Output of a DFT surrogate for materials that may not exist.

With ML-r2SCAN meta-GGA, we obtain for CrPaS4 in Cccm an effective hole mass of 0.95 m_e.

Calculations on La0.5Y0.5Al0.5In0.5O3/CaZrO3, pseudomorphic on GdScO3(001) with an ML model of a dielectric-dependent hybrid+SOC (remark: this method failed a lab check) yield a ΔE_v (La0.5Y0.5Al0.5In0.5O3 relative to CaZrO3) of 0.34 eV.

With ML-r2SCAN meta-GGA, we obtain for a neutral Se vacancy in CuCoSe2 in Pmna (Se-rich) a formation energy of 2.49 eV.

With ML-r2SCAN meta-GGA, we obtain for Cr10Na6O26Y in Fmmm an ω_p of 1.03 eV.

With ML-r2SCAN meta-GGA, we obtain for amorphous Te-Si-Se (14 at.% Si and 14 at.% Se, balance Te) (remark: a learned potential made the glass) a total dielectric constant (electronic + ionic) of 21.9.

With ML-r2SCAN meta-GGA, we obtain for Pr12Re5Sn15 in P-62m a modulus of rigidity (G) of 43.6 GPa.

With ML-r2SCAN meta-GGA, we obtain for the (10-10) Ba3LaS6Sc surface in R-3c a VBM depth below vacuum of 3.77 eV.

Calculations on BBiH4 in Pmma with ML-HSE06 hybrid DFT yield an estimated electronic band gap of 1.15 eV.

Calculations on amorphous Si63Al37 oxynitride with 29% N with an ML model of a learned potential yield a mass density (ρ) of 2.69 g/cm³.

With ML-r²SCAN with hybrid band edges, we obtain for the interface between a-Zr0.7Hf0.3O1.71N0.19 and InGaP2 (remark: a learned potential made the glass; this method failed a lab check) a ΔE_c (Zr0.7Hf0.3O1.71N0.19 relative to InGaP2) of 1.35 eV.

With an ML model of a learned potential, we obtain for amorphous Se-As-Te (35 at.% As and 20 at.% Te, balance Se) a mass density (ρ) of 4.60 g/cm³.

Calculations on AlNb4Zn5 in P4/mmm with ML-r2SCAN meta-GGA yield a modulus of rigidity (G) of 62 GPa.

With ML-r²SCAN+rVV10 with HSE06 band edges, we obtain for I-43m Li3NbO4(100) on I41/amd Mg2NF(001) a ΔE_v (Li3NbO4 relative to Mg2NF) of -2.26 eV.

With ML-r2SCAN meta-GGA, we obtain for the (10-1) MgMoN5Sc7 surface in C2/m a workfunction of 3.05 eV.

With ML-r²SCAN and r²SCAN+rVV10, we obtain for Ca3PbS4 in R-3m an ion-clamped dielectric constant of 5.84.

With ML-r2SCAN meta-GGA, we obtain for gamma-BBe2FO3 an estimated electronic band gap of 6.88 eV.